Estimates for ideal, clean interfaces

crystal & method & remark & ideal work of separation (W$_{sep}$) [J m⁻²] \\
\hline
I4/mmm NbPd3(101) on Pnma NiGe(101) & ML-predicted r2SCAN+rVV10 & - & 4.03 \\
chromium(110) [Im$\bar{3}$m]/Fe$_3$Al$_2$Si$_4$(010) [Cmcm] & ML-predicted r2SCAN+rVV10 & - & 3.28 \\
tungsten carbide (11$\bar{2}$0) [P$\bar{6}$m2]/NbRu(110) [P4/mmm] & ML-predicted r2SCAN+rVV10 & - & 5.14 \\
PdCoO$_2$(0001) [R$\bar{3}$m]/V$_3$Ge(110) [Pm$\bar{3}$n] & ML-predicted r2SCAN+rVV10 & - & 5.64 \\
zirconium digermanide (010) [Cmcm]/cadmium cyanamide (01$\bar{1}$2) [R$\bar{3}$m] & ML-predicted r2SCAN+rVV10 & this method failed a lab check: work of separation & 1.4 \\
yttrium monoselenide (100) [Fm$\bar{3}$m]/cobalt distannide (101) [I4/mcm] & ML-predicted r2SCAN+rVV10 & - & 1.36 \\
Pm-3m ErMg(110) on R-3 CaSnF6(01-12) & ML-predicted r2SCAN+rVV10 & this method failed a lab check: work of separation & 3.83 \\
ScRh$_3$(110) [Pm$\bar{3}$m]/silver(110) [Fm$\bar{3}$m] & ML-predicted r2SCAN+rVV10 & - & 3.44 \\
lithium phosphide (10$\bar{1}$0) [P6$_3$/mmc]/bismuth triiodide (01$\bar{1}$2) [R$\bar{3}$] & ML-predicted r2SCAN+rVV10 & - & 0.76 \\
Pd$_3$Sn(110) [Pm$\bar{3}$m]/NdCd(110) [Pm$\bar{3}$m] & ML-predicted r2SCAN+rVV10 & - & 3.54 \\
trivanadium silicide (110) [Pm$\bar{3}$n]/ruthenium aluminide (110) [Pm$\bar{3}$m] & ML-predicted r2SCAN+rVV10 & - & 4.66 \\
Ta$_5$N$_6$(0001) [P6$_3$/mcm]/cadmium telluride (110) [F$\bar{4}$3m] & ML-predicted r2SCAN+rVV10 & this method failed a lab check: work of separation & 1.52 \\